Estimates for ideal, clean interfaces

When Fm-3m LaH2(111) on Immm Nb3B4(001) is calculated with ML-estimated r2SCAN+rVV10, the work of separation (WoS) is 2.4 J/m2.
We ran ML-estimated r2SCAN+rVV10 on P-6m2 NbN(10-10) on I-42d CuAlTe2(110) (remark: this method failed a lab check: work of separation) and found that its work of separation (WoS) is 0.7 J/m2.
We ran ML-estimated r2SCAN+rVV10 on Im-3m Cs(111) on P63/mmc TaS2(0001) and found that its work of separation (WoS) is 1.4 J/m2.
When the tetragonal BaNb<sub>7</sub>O<sub>9</sub>(001)/tetragonal PbTiO<sub>3</sub>(210) interface is calculated with ML-estimated r2SCAN+rVV10 (remark: this method failed a lab check: work of separation), the work of separation (WoS) is 1.6 J/m2.
We ran ML-estimated r2SCAN+rVV10 on P4/mmm Ba2Nb5O9(001) on I4mm Pb2ZrTiO6(110) [perovskite (100)] (remark: this method failed a lab check: work of separation) and found that its work of separation (WoS) is 2.8 J/m2.
When Zn(0001)/Sr-terminated SrHfO<sub>3</sub>(101) (orthorhombic perovskite structure) is calculated with ML-estimated r2SCAN+rVV10 (remark: this method failed a lab check: a work of adhesion's change between two substrates), the interfacial cleavage energy is 0.9 J/m2.
When P63/mmc V2AlC(0001) on Cmc21 Si2N2O(100) is calculated with ML-estimated r2SCAN+rVV10 (remark: this method failed a lab check: work of separation), the work of separation (WoS) is 3.9 J/m2.
When the tetragonal Ga<sub>2</sub>Te<sub>5</sub>(101)/monoclinic Cu<sub>2</sub>SnS<sub>3</sub>(010) interface is calculated with ML-estimated r2SCAN+rVV10, the work of separation (WoS) is 0.9 J/m2.
We ran ML-estimated r2SCAN+rVV10 on the orthorhombic V<sub>2</sub>B<sub>3</sub>(010)/tetragonal TaMoN(001) interface and found that its work of separation (WoS) is 5 J/m2.
When Mg(0001)/Ti-terminated Ti<sub>2</sub>SC(0001) (211 MAX structure) is calculated with ML-estimated r2SCAN+rVV10 (remark: this method has passed no lab check, and failed one on pairs that react), the interfacial cleavage energy is 2.6 J/m2.
We ran ML-estimated r2SCAN+rVV10 on Ba(110) on TaN(10−11) (ε-TaN structure) (remark: this method has passed no lab check, and failed one on pairs that react) and found that its interfacial cleavage energy is 1.9 J/m2.
We ran ML-estimated r2SCAN+rVV10 on Pt(001)/LaB<sub>6</sub>(111) (calcium hexaboride structure) (remark: this method has passed no lab check, and failed one on pairs that react) and found that its interfacial cleavage energy is 3.2 J/m2.